Ge(001) contacted by Mo₃S₄ by ML-DFT (r2SCAN) => γ_int 0.73 J/m²
InP(110) contacted by Co₂Si by ML-DFT (r2SCAN) => γ_int 1.37 J/m²
BAs(001) contacted by Sc₃Si₅ by ML-DFT (r2SCAN) => γ_int 0.41 J/m²
3C-SiC(001) contacted by Er by ML-DFT (r2SCAN) => γ_int 0.81 J/m²
diamond(111) contacted by Os by ML-DFT (r2SCAN) => γ_int 4.30 J/m²
AlGaN₂(0001̄) contacted by VN by ML-DFT (r2SCAN) => γ_int 1.10 J/m²
AlGaN₂(0001) contacted by Mg₂Y by ML-DFT (r2SCAN) => γ_int -0.37 J/m²
AlGaN₂(0001) contacted by Gd by ML-DFT (r2SCAN) => γ_int -2.02 J/m²
PdTe2 on β-Ga2O3(001) by ML-DFT (r2SCAN) => γ_int 1.42 J/m²
Ge(110) contacted by Ti₃Ga by ML-DFT (r2SCAN) => γ_int 0.12 J/m²
AlGaN₂(0001̄) contacted by ScSn₂ by ML-DFT (r2SCAN) => γ_int 0.41 J/m²
Cd₂SeTe(110) contacted by ZrCr₂ by ML-DFT (r2SCAN) => γ_int 0.26 J/m²
BAs(110) contacted by HfGa₃ by ML-DFT (r2SCAN) => γ_int 1.22 J/m²
InAlAs₂(110) contacted by TaPd₂ by ML-DFT (r2SCAN) => γ_int 0.60 J/m²
ScRu on BAs(110) by ML-DFT (r2SCAN) => γ_int -0.24 J/m²
6H-SiC(0001̄) contacted by Ag₃In by ML-DFT (r2SCAN) => γ_int 1.83 J/m²
ZnS(110) contacted by NbSi₂ by ML-DFT (r2SCAN) => γ_int 1.44 J/m²
Ge(001) contacted by Y₅Sn₃ by ML-DFT (r2SCAN) => γ_int -0.48 J/m²
AlP(001) contacted by Ni₃Ge by ML-DFT (r2SCAN) => γ_int 0.97 J/m²
GaN(101̄0) contacted by YAs by ML-DFT (r2SCAN) => γ_int 1.45 J/m²
BeTe(001) contacted by ScCo₂ by ML-DFT (r2SCAN) => γ_int 0.57 J/m²
InP(001) contacted by W₅Si₃ by ML-DFT (r2SCAN) => γ_int 1.27 J/m²
MoB on F-terminated diamond(001) by ML-DFT (r2SCAN) => γ_int -1.35 J/m²
SiGe(110) contacted by VNi₂Ga by ML-DFT (r2SCAN) => γ_int 0.40 J/m²
MoAl5 on CdTe(001) by ML-DFT (r2SCAN) => γ_int 1.07 J/m²
ZnO(0001) contacted by PtZn by ML-DFT (r2SCAN) => γ_int 1.29 J/m²
BP(110) contacted by Mo by ML-DFT (r2SCAN) => γ_int 1.73 J/m²
Si(110) contacted by PdGa by ML-DFT (r2SCAN) => γ_int 0.77 J/m²
CdS(0001) contacted by YAs by ML-DFT (r2SCAN) => γ_int -0.93 J/m²
In₂AsP(001) contacted by Mo₂N by ML-DFT (r2SCAN) => γ_int 0.86 J/m²
Y3Si5 on AlGaSb2(001) by ML-DFT (r2SCAN) => γ_int 0.27 J/m²
InP(110) contacted by ErAu by ML-DFT (r2SCAN) => γ_int -0.50 J/m²